AgSe (R-3m); ML-DFT-HSE06; estimated E_gap: 0.00 eV
BaWO4 (101) with a Pt (111) overlayer; ML-r²SCAN+rVV10 with HSE06 band edges; n-SBH: 3.67 eV
YPd4Ge (Pmma); ML-DFT-HSE06; estimated E_gap: 0.00 eV
MnPIrO6 (No. 163); ML-DFT-r2SCAN (remark: without LO-TO splitting); highest optical phonon frequency at Γ: 805 cm-1
Sc5Al3Si5 (C2/m); ML-DFT-r2SCAN; E_form: -0.65 eV/atom
70.1HfO2–14.9Nb2O5–8.4Al2O3–6.5La2O3 glass (mol%); ML-r²SCAN with HSE06's shift (remark: a learned potential made the glass; this method failed a lab check); estimated optical band gap (Tauc): 4.47 eV
Co6InP5 (P-3m1); ML-DFT-r2SCAN; K0: 175 GPa
monolayer PbI2 on Bi(01-12); ML-r²SCAN+rVV10 with HSE06 band edges (remark: this method failed a lab check); n-SBH: -0.09 eV
1L-PdSe2/NiSi2 (110); ML-r²SCAN+rVV10 with HSE06 band edges (remark: this method failed a lab check); n-SBH: 0.96 eV
Y2GaZnGe (Pmmn); ML-DFT-r2SCAN; E_form: -0.74 eV/atom
K2TlCr6In2FeO24 (P-3m1); ML-DFT-HSE06; estimated E_gap: 2.88 eV
Ni3Ir (R-3m); ML-DFT-r2SCAN; estimated E_gap: 0.00 eV
Sr8Ti7H4O20 (No. 1); ML-r²SCAN+U; E_form: -3.03 eV/atom
YSc3Si6Pd4 (No. 119), interstitial Si (Si_i) diffusion, path: the easiest; ML-r²SCAN on a learned potential's paths; E_mig: 0.80 eV
CsNiTe3O8 (No. 8), (101) face, from the bulk band edges; ML-DFT-HSE06; IP: 6.04 eV
Pb2SnO4 (P42/mbc), temperature: 300; ML-DFT-r2SCAN; direction-averaged phonon thermal conductivity of the isotopically pure crystal at 300 K from the Boltzmann transport equation with r2SCAN: 3.4 W/mK
Cs3NaSe2 (P21/m), temperature: 300; ML-r²SCAN+rVV10; direction-averaged phonon thermal conductivity of the isotopically pure crystal at 300 K from the Boltzmann transport equation with r2SCAN: 0.50 W/mK
Pm-3m BaSnO3(110) on F-43m InSb(111)A, fit 2; ML-r²SCAN+rVV10 with HSE06 band edges; hole barrier from the film into the substrate: -2.95 eV
AlZrSe (No. 129), Va_Zr⁰ center, zirconium-rich environment; ML-r²SCAN+rVV10; formation enthalpy: 3.38 eV
Nb2VRu3 (Pmma); ML-DFT-r2SCAN; ħω_p: 3.66 eV
Ca2Rh2Cu (No. 64), (010) face; ML-DFT-r2SCAN; specific surface energy: 1.03 J/m²
Sr3Al2N4 (No. 15), Al_N center; ML-DD-RSH-CAM (remark: further charges may be stable); (1−/0) acceptor level above the valence band: 2.60 eV
H39Co38Ni23 glass (ρ = 2.353 g/cm³); ML-r²SCAN+rVV10 (remark: a learned potential made the glass); elastic modulus: 183 GPa
Al0.7Hf0.3O1.139N0.34 glass; ML-r²SCAN with HSE06's shift (remark: a learned potential made the glass; this method failed a lab check); estimated optical band gap (Tauc): 4.45 eV
amorphous SiO2/HfO2 with a mixed-oxide dipole layer (75% P, 25% Ca); ML-DFT-r2SCAN (remark: a learned potential made the glass; this method failed a lab check; the HfO2 is largely crystalline); shift in threshold voltage: -0.546 V
tetragonal Bi2O2Se (103)/cubic Cu3NbSe4 (100); ML-r²SCAN+rVV10 with HSE06 band edges; hole barrier from the film into the substrate: -0.01 eV
Fe4PdCu (F-43m); ML-DFT-r2SCAN; estimated E_gap: 0.00 eV
PtHfSe4 (No. 13); ML-HSE06+D3; E_form: -0.91 eV/atom
rhombohedral B (11-20)/cubic GaN (110); ML-r²SCAN+rVV10 with HSE06 band edges; hole barrier from the film into the substrate: 2.64 eV
CsDy(NH2)4 (No. 9); ML-DFT-r2SCAN; hole effective mass mh*: 6.6 m_e
Sr6Sc5Ta3Se3S18 (No. 14); ML-DFT-r2SCAN; K0: 59 GPa
BL CdBr2; ML-r²SCAN+rVV10 (remark: this method failed a lab check); work of separation: 0.185 J/m²